Estimates for ideal, clean interfaces

HfMo2(110) grown on Rb3AuO(110) was studied in ML-r²SCAN+rVV10 (remark: this method failed a lab check: work of separation), where its work per unit area to separate the interface into two free surfaces equals 1.93 J/m².
Within ML-r²SCAN+rVV10, Cu(100) grown on Mg2V2O7(010) (remark: this method failed a lab check: work of separation) is found to have a work per unit area to separate the interface into two free surfaces of 0.91 J/m².
Within ML-r²SCAN+rVV10, SnO2(100) grown on AgScSe2(10-12) is found to have a work per unit area to separate the interface into two free surfaces of 1 J/m².
Hf3Al3C5(0001) grown on Sr4As2O(001) was studied in ML-r²SCAN+rVV10 (remark: this method failed a lab check: work of separation), where its work per unit area to separate the interface into two free surfaces equals 1.04 J/m².